1. amorphous Y<sub>23</sub>Zr<sub>14.1</sub>O<sub>62.8</sub>: ML-r²SCAN with HSE06's shift (remark: a learned potential made the glass; this method failed a lab check) estimated optical band gap (Tauc) 5.27 eV
2. amorphous silicon-tellurium-selenium (12 at.% Si, 33 at.% Te and 55 at.% Se): ML-r²SCAN with HSE06's shift (remark: a learned potential made the glass; this method failed a lab check) estimated optical band gap (Tauc) 0.98 eV
3. amorphous Al92B8 oxynitride with 25% N: ML-r²SCAN with HSE06's shift (remark: a learned potential made the glass; this method failed a lab check) estimated optical band gap (Tauc) 4.86 eV
4. amorphous Si<sub>17.7</sub>Ti<sub>8.7</sub>B<sub>8.3</sub>O<sub>65.3</sub>: ML-r²SCAN with HSE06's shift (remark: a learned potential made the glass; this method failed a lab check) estimated optical band gap (Tauc) 4.85 eV
5. amorphous Si38In33Hf15Al14 oxide: ML-r²SCAN with HSE06's shift (remark: a learned potential made the glass; this method failed a lab check) estimated optical band gap (Tauc) 4.21 eV
6. amorphous Sr<sub>38.7</sub>Al<sub>9.1</sub>O<sub>52.3</sub>: ML-r²SCAN with HSE06's shift (remark: a learned potential made the glass; this method failed a lab check) estimated optical band gap (Tauc) 4.08 eV
7. amorphous Si88Sc12 oxide: ML-r²SCAN with HSE06's shift (remark: a learned potential made the glass; this method failed a lab check) estimated optical band gap (Tauc) 6.53 eV
8. amorphous Ti<sub>18.1</sub>Hf<sub>9.7</sub>Zn<sub>8.3</sub>O<sub>63.9</sub>: ML-r²SCAN with HSE06's shift (remark: a learned potential made the glass; this method failed a lab check) estimated optical band gap (Tauc) 4.18 eV
9. amorphous Ta<sub>16.4</sub>La<sub>12.8</sub>Hf<sub>3.6</sub>O<sub>67.3</sub>: ML-r²SCAN with HSE06's shift (remark: a learned potential made the glass; this method failed a lab check) estimated optical band gap (Tauc) 5.03 eV
10. amorphous titanium-selenium (57 at.% Ti and 43 at.% Se): ML-r²SCAN with HSE06's shift (remark: a learned potential made the glass; this method failed a lab check) estimated optical band gap (Tauc) 2.59 eV
11. amorphous germanium-silicon-antimony-tellurium (51 at.% Ge, 20 at.% Si, 14 at.% Sb and 15 at.% Te): ML-r²SCAN with HSE06's shift (remark: a learned potential made the glass; this method failed a lab check) estimated optical band gap (Tauc) 0.43 eV
12. amorphous Ta63Al19Te10Zr8 oxide: ML-r²SCAN with HSE06's shift (remark: a learned potential made the glass; this method failed a lab check) estimated optical band gap (Tauc) 4.58 eV
13. amorphous Ta<sub>15.5</sub>Si<sub>10.1</sub>Al<sub>4.7</sub>Ti<sub>1.3</sub>O<sub>68.5</sub>: ML-r²SCAN with HSE06's shift (remark: a learned potential made the glass; this method failed a lab check) estimated optical band gap (Tauc) 4.81 eV
14. amorphous germanium-selenium-sulfur (28 at.% Ge, 52 at.% Se and 20 at.% S): ML-r²SCAN with HSE06's shift (remark: a learned potential made the glass; this method failed a lab check) estimated optical band gap (Tauc) 1.85 eV
15. amorphous Pt59Ti30Nb11 oxide: ML-r²SCAN with HSE06's shift (remark: a learned potential made the glass; this method failed a lab check) estimated optical band gap (Tauc) 3.66 eV
16. amorphous Cu24As16Se60: ML-r²SCAN with HSE06's shift (remark: a learned potential made the glass; this method failed a lab check) estimated optical band gap (Tauc) 1.30 eV